# Estimates from a network trained on simulations for known or invented materials (not calculations)

## KNa₄CuO₂Se (space group P4/mmm, #123)
ML-r²SCAN results
electronic dielectric permittivity εel (r2SCAN meta-GGA): 3.24

## In₂₂Sb₅₄Se₂₄ glass
ML-r2SCAN with HSE06's shift results
remark: a learned potential made the glass; this method failed a lab check
estimated optical band gap (Tauc): 0.27 eV